PtRh<sub>2</sub>Tl<sub>8</sub> (space group C2/m, monoclinic) was studied in ML-r²SCAN, where its ħω_p equals 3.44 eV.
Within ML-r²SCAN, AuIn<sub>5</sub>Sr (space group P4/mmm, tetragonal) is found to have a ħω_p of 5.96 eV.
GaIn<sub>2</sub>Ti<sub>3</sub>V<sub>5</sub> (space group P4/mmm, tetragonal) was studied in ML-r²SCAN, where its ħω_p equals 1.86 eV.
Within ML-r²SCAN, GaHfSi<sub>4</sub> (space group Cmmm, orthorhombic) is found to have a ħω_p of 5.00 eV.
La3Co7Ni2 (space group R-3m) was studied in ML-r²SCAN, where its ħω_p equals 2.04 eV.
PtSbTa (space group P6<sub>3</sub>/mmc, hexagonal) was studied in ML-r²SCAN, where its ħω_p equals 3.43 eV.
Au<sub>3</sub>La<sub>3</sub>Mg<sub>2</sub>Sn (space group Amm2, orthorhombic) was studied in ML-r²SCAN, where its ħω_p equals 2.74 eV.
AuFeMn<sub>3</sub>Sc<sub>3</sub>Ti<sub>4</sub> (space group Amm2, orthorhombic) was studied in ML-r²SCAN, where its ħω_p equals 2.06 eV.
Al<sub>3</sub>CuNi<sub>6</sub> (space group P2<sub>1</sub>/m, monoclinic) was studied in ML-r²SCAN, where its ħω_p equals 3.82 eV.
Within ML-r²SCAN, Co<sub>4</sub>Fe<sub>3</sub>Zn (space group R-3m, rhombohedral) is found to have a ħω_p of 5.94 eV.
Within ML-r²SCAN, B<sub>2</sub>HfN<sub>2</sub>Ti (space group Cmcm, orthorhombic) is found to have a ħω_p of 4.32 eV.
Within ML-r²SCAN+rVV10, As<sub>2</sub>CuHg<sub>2</sub>STe (space group P3m1, trigonal) is found to have a ħω_p of 3.03 eV.
Within ML-r²SCAN, actinium dihydride (space group Fm-3m, cubic) is found to have a ħω_p of 4.13 eV.
Within ML-r²SCAN, Ag<sub>3</sub>GeIn<sub>4</sub>Nb<sub>2</sub> (space group P6/mmm, hexagonal) is found to have a ħω_p of 3.54 eV.
Within ML-r²SCAN+rVV10, La<sub>3</sub>Rh (space group Cmcm, orthorhombic) is found to have a ħω_p of 2.68 eV.
Within ML-r²SCAN, Ga<sub>4</sub>N<sub>5</sub>Nb<sub>5</sub>Zn<sub>6</sub> (space group Pmm2, orthorhombic) is found to have a ħω_p of 3.77 eV.
C<sub>2</sub>Se<sub>2</sub>VZr<sub>3</sub> (space group P3m1, trigonal) was studied in ML-r²SCAN, where its ħω_p equals 2.73 eV.
Within ML-r²SCAN, Au<sub>2</sub>Mn<sub>5</sub>Rh (space group Pbam, orthorhombic) is found to have a ħω_p of 3.05 eV.
Within ML-r²SCAN, Cu<sub>2</sub>MgRh<sub>4</sub>Sn (space group P4/mmm, tetragonal) is found to have a ħω_p of 5.09 eV.
Au<sub>3</sub>BiSc<sub>4</sub> (space group I4/mmm, tetragonal) was studied in ML-r²SCAN, where its ħω_p equals 3.57 eV.
Within ML-r²SCAN, NPbTi<sub>3</sub> (space group Pm-3m, cubic) is found to have a ħω_p of 2.82 eV.
Within ML-r²SCAN, Be<sub>8</sub>MnPd<sub>7</sub> (space group R-3m, rhombohedral) is found to have a ħω_p of 4.69 eV.
AsCu<sub>3</sub>Te<sub>4</sub> (space group P-43m, cubic) was studied in ML-r²SCAN+rVV10, where its ħω_p equals 3.23 eV.
Within ML-r²SCAN+rVV10, from the Fermi surface, AlMg (space group Pm-3m, cubic) is found to have a mean free-carrier plasma frequency ω<sub>pl</sub> of 9.62 eV.